Machine-learning estimates.

## K6O2BrCl (space group Cmmm, #65)
ML-r²SCAN+rVV10 results
predicted band-gap energy: 1.19 eV

## InNiZn2 (space group C2/c, #15)
ML-r²SCAN results
remark: without LO-TO splitting
highest Γ-point phonon frequency: 247 cm-1

## tetragonal Cu2CdSiTe4(001) with a tetragonal W5Si3(100) overlayer
ML-r²SCAN+rVV10 with HSE06 band edges results
remark: this method failed a lab check
barrier height ΦBn: 0.63 eV

## W2SnO6 (space group P42/mnm, #136)
ML-r²SCAN+U results
valence-band hole effective mass: 2.17 m₀

## BiTlFeSe3 (space group I41/a, #88), Fe_Tl center, at the allowed chemical potentials that minimize its formation energy
ML-r²SCAN with HSE06 band edges results
remark: further charges may be stable
midgap formation energy: 1.12 eV

## Sn2IrRuSr (space group P4/nmm, #129)
ML-r²SCAN results
predicted band-gap energy: 0.00 eV

## amorphous titanium-selenium-sulfur (57 at.% Ti, 21 at.% Se and 22 at.% S)
ML-r²SCAN+rVV10 results
remark: a learned potential made the glass
E-modulus: 107 GPa

## amorphous Al20.2Si8.8Hf5.5Zr2.2O63.3
ML-r²SCAN+rVV10 results
remark: a learned potential made the glass
ΔE_form: -3.25 eV/atom

## Mn6As2Se3 (space group Cmme)
ML-r²SCAN+rVV10 results
ΔEf: -0.67 eV/atom

## Al3MnGe (space group Imm2, #44)
ML-r²SCAN results
intraband plasma frequency: 2.82 eV

## amorphous Pb82Fe18 oxide
ML-r²SCAN with HSE06's shift results
remark: a learned potential made the glass; this method failed a lab check
predicted Tauc optical gap: 2.70 eV

## IrGe(0 0 1) (space group P4/nmm, #129)
ML-BEEF-vdW, on RPBE's structures results
E_ads(H) from BEEF-vdW: -0.24 eV